Surrogate-model predictions

ZrW2 (110) (Fd-3m)/Cr (111) (Im-3m) by ML-predicted r2SCAN+rVV10 -> work of separation 4.71 J/m²
CaF2 (110) (Fm-3m)/MgH2 (110) (P42/mnm) by ML-predicted r2SCAN+rVV10 -> work of separation 0.72 J/m²
P4/mmm MnPt(101) on I41/amd YSi2(103) by ML-predicted r2SCAN+rVV10 -> work of separation 2.79 J/m²
Cr3C2 (001) (Pnma)/ZnTe (100) (F-43m) by ML-predicted r2SCAN+rVV10 (remark: this method failed a lab check: work of separation) -> work of separation 1.86 J/m²
Ti (0001)–scheelite-type HfGeO4 (112) interface by ML-predicted r2SCAN+rVV10 (remark: this method failed a lab check: a work of adhesion's change between two substrates) -> work of separation 3.95 J/m²
RbErO2 (0001) (R-3m)/K2PtCl6 (111) (Fm-3m) by ML-predicted r2SCAN+rVV10 -> work of separation 0.47 J/m²
Mo3Si (110) (Pm-3n)/W5Si3 (110) (I4/mcm) by ML-predicted r2SCAN+rVV10 -> work of separation 5.35 J/m²
SrRuO3 (010) (Pnma)/Cu2ZnGeSe4 (001) (I-42m) by ML-predicted r2SCAN+rVV10 (remark: this method failed a lab check: work of separation) -> work of separation 1.3 J/m²
Ti5Si3 (10-10) (P63/mcm)/ZrSi (010) (Cmcm) by ML-predicted r2SCAN+rVV10 -> work of separation 3.43 J/m²
Sb2Te (0001) (P-3m1)/Sm2O2S (0001) (P-3m1) by ML-predicted r2SCAN+rVV10 (remark: this method failed a lab check: work of separation) -> work of separation 0.4 J/m²
Sr3P4 (110) (Fdd2)/SiSe2 (010) (Ibam) by ML-predicted r2SCAN+rVV10 -> work of separation 0.41 J/m²
Fd-3m ScNi2(100) on Fm-3m Co(100) by ML-predicted r2SCAN+rVV10 -> work of separation 4.39 J/m²
Co2MnGe (100) (Fm-3m)/SrF2 (110) (Fm-3m) by ML-predicted r2SCAN+rVV10 (remark: this method failed a lab check: work of separation) -> work of separation 0.74 J/m²
ZrB12 (110) (Fm-3m)/InNbO4 (010) (P2/c) by ML-predicted r2SCAN+rVV10 (remark: this method failed a lab check: work of separation) -> work of separation 2.3 J/m²
CdZnTe2 (100) (P-4m2) [zincblende (110)]/Cu2SnS3 (010) (Cc) by ML-predicted r2SCAN+rVV10 -> work of separation 0.46 J/m²
Cd (0001)–WC-terminated ζ-Fe2N-type W2C (110) interface by ML-predicted r2SCAN+rVV10 (remark: this method has passed no lab check, and failed one on pairs that react) -> work of separation 2.05 J/m²
Pd (110) (Fm-3m)/HfSe3 (001) (P21/m) by ML-predicted r2SCAN+rVV10 (remark: this method failed a lab check: work of separation) -> work of separation 1.77 J/m²
AlTi4N3 (0001) (P63/mmc)/Ba2TiO4 (001) (P21/c) by ML-predicted r2SCAN+rVV10 (remark: this method failed a lab check: work of separation) -> work of separation 1.27 J/m²
In (110) (I4/mmm)/MgSe (100) (Fm-3m) by ML-predicted r2SCAN+rVV10 (remark: this method failed a lab check: work of separation) -> work of separation 0.43 J/m²
I4/mcm TlInSe2(100) on F-43m GaAs(111)B by ML-predicted r2SCAN+rVV10 -> work of separation 0.49 J/m²
Hf5Ge3 (0001) (P63/mcm)/CeO2 (111) (Fm-3m) by ML-predicted r2SCAN+rVV10 (remark: this method failed a lab check: work of separation) -> work of separation 2.73 J/m²
PtSe2 (0001) (P-3m1)/LaCu2 (0001) (P6/mmm) by ML-predicted r2SCAN+rVV10 -> work of separation 1.66 J/m²
Cmce Bi2TeO6(010) on P-4m2 Si3Ge(110) [diamond structure (100)] by ML-predicted r2SCAN+rVV10 -> work of separation 3.06 J/m²
Re (0001) (P63/mmc)/Lu2Ti2O7 (110) (Fd-3m) by ML-predicted r2SCAN+rVV10 (remark: this method failed a lab check: work of separation) -> work of separation 1.19 J/m²